Lu₅Gd₃O₁₂ in No. 24 by ML-r2SCAN => size of hydrostatic d 0.02 pC/N
Sc₅Pb₃(110) in No. 140 by ML-r2SCAN => tensile surface stress averaged over directions 1.21 N/m